Estimated by a model fitted to DFT

According to surrogate r2SCAN+rVV10, a Mg$_{3}$P$_{2}$(110) (Ia$\bar{3}$)/BN(110) (F$\bar{4}$3m) stack has a work of separation per unit area of 0.93 J m-2.
According to surrogate r2SCAN+rVV10, an AgGaSe$_{2}$(110) (I$\bar{4}$2d)/SrMg$_{2}$Sb$_{2}$(0001) (P$\bar{3}$m1) stack has a work of separation per unit area of 0.66 J m-2.
According to surrogate r2SCAN+rVV10, Ag(111) deposited on RhSi(110) (remark: this method has passed no lab check, and failed one on pairs that react) has an interface separation energy of 2.16 J m-2.
At the surrogate r2SCAN+rVV10 level, a MgAl$_{2}$Se$_{4}$(0001) (R$\bar{3}$m)/Si$_{3}$N$_{4}$(0001) (P6$_{3}$/m) stack shows a work of separation per unit area of 0.44 J m-2.
At the surrogate r2SCAN+rVV10 level, an Ag(100) (Fm$\bar{3}$m)/ZnCr$_{2}$O$_{4}$(100) (Fd$\bar{3}$m) stack (remark: this method failed a lab check: work of separation) shows a work of separation per unit area of 1.42 J m-2.
At the surrogate r2SCAN+rVV10 level, a CaSe(100) (Fm$\bar{3}$m)/CsPbCl$_{3}$(100) (Pm$\bar{3}$m) stack shows a work of separation per unit area of 0.6 J m-2.
At the surrogate r2SCAN+rVV10 level, Fm-3m TaC(100) on Fd-3m LuIr2(111) shows a work of separation per unit area of 3.23 J m-2.
According to surrogate r2SCAN+rVV10, I41/amd Mo2N(100) on P-3m1 SrMg2As2(0001) (remark: this method failed a lab check: work of separation) has a work of separation per unit area of 1.47 J m-2.
According to surrogate r2SCAN+rVV10, a PbF$_{2}$(110) (Fm$\bar{3}$m)/ZnTe(100) (F$\bar{4}$3m) stack has a work of separation per unit area of 0.61 J m-2.
According to surrogate r2SCAN+rVV10, a PtCoO$_{2}$(11$\bar{2}$0) (R$\bar{3}$m)/Sb$_{2}$Se$_{3}$(100) (Pnma) stack (remark: this method failed a lab check: work of separation) has a work of separation per unit area of 1.13 J m-2.
At the surrogate r2SCAN+rVV10 level, a Sc$_{2}$C(01$\bar{1}$1) (P$\bar{3}$m1)/YGa$_{2}$(0001) (P6/mmm) stack shows a work of separation per unit area of 2.27 J m-2.
According to surrogate r2SCAN+rVV10, Pnma Sb2Se3(100) on F-43m CuBr(110) has a work of separation per unit area of 0.29 J m-2.
According to surrogate r2SCAN+rVV10, I-42d AgGaSe2(110) on Fm-3m Na2Se(111) has a work of separation per unit area of 0.28 J m-2.
According to surrogate r2SCAN+rVV10, Cmcm LaRh(001) on P4/nmm LaOF(001) (remark: this method failed a lab check: work of separation) has a work of separation per unit area of 1.21 J m-2.
According to surrogate r2SCAN+rVV10, a ThRh$_{3}$(111) (Pm$\bar{3}$m)/Ag$_{2}$SO$_{4}$(001) (Fddd) stack (remark: this method failed a lab check: work of separation) has a work of separation per unit area of 2.17 J m-2.
According to surrogate r2SCAN+rVV10, a Nb$_{5}$Se$_{4}$(110) (I4/m)/TmTl(111) (Pm$\bar{3}$m) stack has a work of separation per unit area of 1.53 J m-2.